Compound, Symmetry, Case, Method, Remark, Result
a-Ge₀.₅₅Ta₀.₄₅O₁.₉₇N₀.₁₇, -, -, ML-DFT-r2SCAN, a learned potential made the glass, formation energy -2.36 eV/atom
tetragonal AcKF₄, #123, -, ML-DFT-r2SCAN, -, mean electron mass 0.56 electron masses
orthorhombic TiK₂Se₃, #36, -, ML-DFT-r2SCAN, -, electronic permittivity by r2SCAN 4.97
tetragonal CuPd₂Nb, #139, (101) surface, ML-DFT-r2SCAN, -, work function 4.62 eV
rhombohedral MnGeW₃O₁₂, #161, -, ML-DFT-HSE06, -, electronic permittivity 3.51
monoclinic Cr₄Mn₃Ti, #12, -, ML-DFT-r2SCAN, without LO-TO splitting, top optical phonon 288 cm⁻¹
amorphous As38Si8Te54, -, -, ML-r2SCAN+rVV10, a learned potential made the glass, formation energy 0.09 eV/atom
PdInF5, P63/mmc, -, ML-r2SCANh, without LO-TO splitting, top optical phonon 590 cm⁻¹
monoclinic Cd₂HgSe₃, #9, -, ML-DFT-r2SCAN, -, electronic permittivity 8.4
LiBa2Ge3, P6/mmm, -, ML-optB86b-vdW, -, energy of formation -0.59 eV per atom
interface between Ag₃Ta and a-Al₂O₃, -, -, ML-DFT-r2SCAN, a learned potential made the glass; this method failed a lab check, effective work function 4.01 eV
interface of β-Al₁.₂₅In₀.₂₅Ga₀.₅O₃ with β-Al₀.₇₅In₀.₅Ga₀.₇₅O₃ on a (2̄01) β-Ga₂O₃ substrate, -, -, an ML model of a dielectric-dependent hybrid with spin–orbit coupling, this method failed a lab check, hole barrier from the first layer into the second -0.44 eV
RuIr3Cu2B3, Amm2, -, ML-r2SCAN+rVV10, -, estimated band gap 0.00 eV
monoclinic BiYLi₂Te₄, #10, -, ML-DFT-r2SCAN, -, mean electron mass 0.37 electron masses
NaSbO3/LaAl0.75Lu0.25O3 on LaAlO3(001), -, -, an ML model of a dielectric-dependent hybrid with spin–orbit coupling, this method failed a lab check, electron barrier from the first layer into the second 3.04 eV
triclinic TlNb₄Sr₂BO₁₅, #2, -, ML-DFT-r2SCAN, -, electronic permittivity 4.67